Estimates for ideal, clean interfaces

Compound	Method	Work of separation W_sep [J/m2]
Fdd2 Sr3P4(110) on Pm-3m TlBr(110)	ML-predicted r2SCAN+rVV10	0.84
hexagonal Co(0001)/tetragonal CoPt(100) interface	ML-predicted r2SCAN+rVV10	4.14
cubic Si(111)/trigonal SnSe2(0001) interface	ML-predicted r2SCAN+rVV10	1.48
cubic InAs(110)/rhombohedral BaTiF6(01-12) interface	ML-predicted r2SCAN+rVV10	0.26